# A fitted model's guesses for materials that may not exist (not first-principles results)

MgCdGaCoS5 (Pna21), (010) surface, from the bulk band edges | ML-hybrid DFT (HSE06) | VBM depth below vacuum 6.90 eV
tetragonal In₆Nb₄BTe₈S₃ (#107) | ML-r2SCAN+rVV10 | intraband plasma frequency 1.99 eV
monoclinic Sn₂Li₂Se₃ (#12) | ML-DFT (r2SCAN) | estimated energy gap 0.55 eV
YGeSeS3 (P21/c) | ML-DFT (r2SCAN) | clamped-ion permittivity ε∞ computed with the r2SCAN functional 6.26
Cu(001) deposited on SrO(001) (rock salt type) | ML-r2SCAN+rVV10 with HSE06 band edges | Schottky barrier height for electrons 2.20 eV
orthorhombic SrGaO₄B (#37), B(Sr) | ML-r2SCAN with HSE06 band edges (remark: further charges may be stable) | acceptor ionization energy (−/0) 4.27 eV
rhombohedral ordered Hf₀.₅Zr₀.₅VGe (#167) | ML-DFT (r2SCAN) | estimated energy gap 0.00 eV
tetragonal SnMn₅O₈ (#119) | ML-hybrid DFT (HSE06) | estimated energy gap 0.96 eV
MnPd(001) deposited on CaMoO₄(001) | ML-r2SCAN+rVV10 (remark: this method failed a lab check) | interfacial work of separation 1.31 J/m2
bcc magnesium metal, interstitial Mg (Mgᵢ) diffusion, path: the easiest | ML-r2SCAN on a learned potential's paths | migration energy 0.01 eV
Ti₂GaN(0001) contact on KLaS₂(0001), coincidence cell 2 | ML-r2SCAN+rVV10 with HSE06 band edges (remark: this method failed a lab check) | Schottky barrier height for electrons 3.08 eV
triclinic BaK₄O₃ (#2), T/K = 300 | ML-r2SCAN+U+rVV10 | isotope-pure lattice thermal conductivity (LTC) 1.29 W/mK
trigonal Ni₈Y₃Ca₃Li₆Te₄ (#156) | ML-r2SCAN+rVV10 | estimated energy gap 0.00 eV
β-In0.5Ga1.5O3/β-Al1.25Ga0.75O3 on β-AlIn0.5Ga0.5O3(001) | an ML model of a dielectric-dependent hybrid+SOC (remark: this method failed a lab check) | electron barrier from β-In₀.₅Ga₁.₅O₃ into β-Al₁.₂₅Ga₀.₇₅O₃ 1.33 eV
cubic RePd₂Ge (#225), (100) surface | ML-DFT (r2SCAN) | vacuum work function 4.71 eV
orthorhombic LaNbSi (#62), (210) surface | an ML model of the study of adsorption in HSE06 (starting from r2SCAN+rVV10's structures) | E_ads(H) from HSE06 -1.12 eV
monoclinic TaRb₂AsP₄O₁₅ (#9) | ML-hybrid DFT (HSE06) | electronic dielectric constant 2.67
amorphous Si74Ti18Y8 oxynitride with 18% N | ML-DFT (r2SCAN) (remark: a learned potential made the glass) | formation energy -2.63 eV per atom
orthorhombic CrPtO₄ (#63) | ML-r2SCAN+U and HSE06 | electronic dielectric constant 6.62
tetragonal FIr₇Bi₂Ag₂ (#139) | ML-DFT (r2SCAN) | ΔHf -0.03 eV per atom
AlAs(001)/NiB interface | ML-r2SCAN with HSE06 band edges (remark: this method failed a lab check) | Schottky barrier height for electrons 0.90 eV
crystalline ReLu on amorphous HfO2 with 7 O/nm² between them | ML-DFT (r2SCAN) (remark: a learned potential made the glass) | unrelaxed work of separation 4.02 J/m2
Sc(0001) deposited on HfGeO₄(001) (scheelite type) | ML-r2SCAN+rVV10 with HSE06 band edges | Schottky barrier height for electrons 1.54 eV
orthorhombic Na₂RaK₂H₆ (#24) | ML-DFT (r2SCAN) | electron effective mass 0.69 mₑ